Estimates, from a fitted model

Columns: ML-estimated lattice parameter c [ångströms]; ML-estimated formation enthalpy [eV per atom]
SrNiN (space group P42/mmc, #131) 7.77, -0.65
Sr2Bi2Pb2S (space group P63/mmc, #194) 15.79, -0.83
DyGaRh (space group I41md, #109) 5.60, -0.86
NiSeCo (space group P63/mmc, #194) 6.06, -0.23
Ca10Mg1.95Zn0.05Sb9 (space group P42/mnm, #136) 7.63, -1.05
Sm2Pt15Rh2 (space group R-3m, #166) 11.45, -0.37
Nb3I4Br4 (space group P-3m1, #164) 15.30, -0.87
Ag0.39Sn0.61 (space group P63/mmc) 11.88, -0.01
LiSr3Ca4V7Cu3O28 (space group P63mc, #186) 8.96, -2.64
BaMn1.5Fe0.5As2 (space group I4/mmm, #139) 13.73, -0.77
Rb5Mo21Se23 (space group P63/m, #176) 5.91, -0.74
LaH3C3O6 (space group R-3c, #167) 8.52, -1.57
CuInF6 (space group R-3m) 17.35, -2.16
Sr3NaCa4V7Cu3O28 (space group P63mc, #186) 9.08, -2.63
Ba2Mg2Sc12Te22 (space group R-3m, #166) 19.62, -1.44
Ti2SN2 (space group I4/mmm, #139) 8.26, -1.59
Cu2Zn0.52Fe0.48SnS4 (space group I-42m) 11.51, -0.54
Cs7BaLu2B15O30 (space group R32, #155) 16.36, -2.77
Ba0.17Sr1.83ZnWO6 (space group I4/m, #87) 7.62, -2.72
Pd3Fe5 (space group I4/mcm, #140) 4.749, -0.09
EuZn2Bi2 (space group P-3m1, #164) 7.75, -0.47
Cs3AgFeCl6 (space group R-3c, #167) 13.77, -1.74
Hf21Re25 (space group R-3c, #167) 9.38, -0.43
Ti7Cl2F12 (space group P-6, #174) 5.90, -3.00
TmCo2Si2 (space group I4/mmm) 9.81, -0.76
Pr0.97La0.03AsO4 (space group I41/a, #88) 11.98, -2.69
Zr0.9Sn0.1S2 (space group P-3m1, #164) 8.32, -1.67
NaNdSe2 (space group R-3m, #166) 21.17, -1.90
TbY4 (space group P63/mmc, #194) 8.07, -0.08
Sc0.1La0.9B2 (space group P6/mmm, #191) 6.00, -0.59
WS1.9Se0.1 (space group P63/mmc, #194) 14.34, -0.88
Au9Ce2Mg3Ni7 (space group P-6) 6.44, -0.37